Machine-learning estimates, not calculations

ErSb(100) grown on Nb2B3(111) | ML-r2SCAN+rVV10 | work of separation (WoS) 1.99 J m-2
YB4(001) grown on VTc(111) | ML-r2SCAN+rVV10 | work of separation (WoS) 4.98 J m-2
Im-3m V(111) on I222 Ag2BaSnSe4(010) | ML-r2SCAN+rVV10 (remark: this method failed a lab check: work of separation) | work of separation (WoS) 2.84 J m-2
NiAl(111) grown on IrO2(100) | ML-r2SCAN+rVV10 | work of separation (WoS) 3.89 J m-2